Estimated by a model fitted to DFT

According to estimated HSE06, a Be dopant on an Al site next to a vacant O site in θ-alumina (remark: shallow levels aren't counted) has a (+1/−1) defect level above the top of the valence band of 4.32 eV.
According to ML-estimated HSE06, La on Si's site next to interstitial vanadium (V, which isn't a vacancy) in 4H-SiC (space group P63mc) (remark: shallow levels aren't counted) has a (+1/0) defect level above the top of the valence band of 1.97 eV.
According to ML-estimated HSE06, a S dopant on a N site next to an interstitial Cr atom in AlN (aluminum nitride) (remark: shallow levels aren't counted) has a (0/−1) defect level above the top of the valence band of 5.42 eV.
At the estimated HSE06 level, a F dopant on an O site next to a S dopant on an O site in low quartz (silica) (remark: shallow levels aren't counted) shows a (+2/+1) defect level above the top of the valence band of 0.49 eV.
At the surrogate HSE06 level, Nb on B's site next to S on N's site in BN (space group F-43m) (remark: shallow levels aren't counted) shows a (+2/+1) defect level above the top of the valence band of 2.57 eV.
According to surrogate HSE06, a substitutional Se atom next to an interstitial Na atom in Si (silicon) (remark: shallow levels aren't counted) has a (+2/+1) defect level above the top of the valence band of 0.21 eV.
At the ML-estimated HSE06 level, an interstitial Cr atom next to an interstitial Mn atom in orthorhombic HfO2 (hafnium oxide) (space group Pca2_1) (remark: shallow levels aren't counted) shows a (−1/−2) defect level above the top of the valence band of 5.24 eV.
According to estimated HSE06, interstitial Cl next to interstitial K in hexagonal La2O3 (space group P-3m1) (remark: shallow levels aren't counted) has a (+3/+2) defect level above the top of the valence band of 0.17 eV.
According to estimated HSE06, Si on Mo's site next to interstitial Cl in 2H-MoS2 (space group P63/mmc) (remark: shallow levels aren't counted) has a (0/−1) defect level above the top of the valence band of 0.27 eV.